Estimates for ideal, clean interfaces

When a Sr(001)/ZnO(10−10) stack is calculated with ML-predicted r2SCAN+rVV10 (remark: this method failed a lab check: a work of adhesion's change between two substrates), the work of separation is 1.42 J m⁻².
When a cubic NiMnSb(111)/cubic SrS(100) stack is calculated with ML-predicted r2SCAN+rVV10 (remark: this method failed a lab check: work of separation), the work of separation is 0.92 J m⁻².
We ran ML-predicted r2SCAN+rVV10 on a tetragonal TiGa3(001)/TiSi2(111) [Fddd] stack and found that its work of separation is 2.52 J m⁻².
When a tetragonal TaP(101)/MAX-phase Ti2GaN(10-10) stack is calculated with ML-predicted r2SCAN+rVV10, the work of separation is 2 J m⁻².
When a cubic TiC(100)/orthorhombic ScAlO3(001) stack is calculated with ML-predicted r2SCAN+rVV10 (remark: this method failed a lab check: work of separation), the work of separation is 0.95 J m⁻².
We ran ML-predicted r2SCAN+rVV10 on a monoclinic MoO2(10-1)/hexagonal Zr(0001) stack and found that its work of separation is 3.86 J m⁻².
When a cubic NbC(100)/cubic YZn(100) stack is calculated with ML-predicted r2SCAN+rVV10, the work of separation is 2.64 J m⁻².
We ran ML-predicted r2SCAN+rVV10 on Fm-3m Ag(111) on Fm-3m ZrO2(110) (remark: this method failed a lab check: work of separation) and found that its work of separation is 0.87 J m⁻².
We ran ML-predicted r2SCAN+rVV10 on a tetragonal W2B(001)/orthorhombic IrGe(011) stack and found that its work of separation is 4.21 J m⁻².
When I4/mmm HfH2(101) on P63/mmc PdTe(10-10) is calculated with ML-predicted r2SCAN+rVV10, the work of separation is 1.53 J m⁻².
When Fm-3m Pt(110) on Pnma Mg2SiO4(010) is calculated with ML-predicted r2SCAN+rVV10 (remark: this method failed a lab check: work of separation), the work of separation is 1.52 J m⁻².
We ran ML-predicted r2SCAN+rVV10 on I4/mmm NbPd3(001) on R-3m Sb(0001) and found that its work of separation is 1.84 J m⁻².
When a hexagonal NbSe2(0001)/hexagonal Nb4AlC3(0001) stack is calculated with ML-predicted r2SCAN+rVV10, the work of separation is 2.49 J m⁻².
When a tetragonal TiAlN2(110) [rock salt (100)]/cubic PbS(111) stack is calculated with ML-predicted r2SCAN+rVV10 (remark: this method failed a lab check: work of separation), the work of separation is 0.56 J m⁻².
When R-3m Bi3Se4(0001) on R-3m PdCoO2(01-15) is calculated with ML-predicted r2SCAN+rVV10, the work of separation is 1.68 J m⁻².
We ran ML-predicted r2SCAN+rVV10 on a hexagonal Pd2Si(0001)/rhombohedral Y2C(0001) stack and found that its work of separation is 3.68 J m⁻².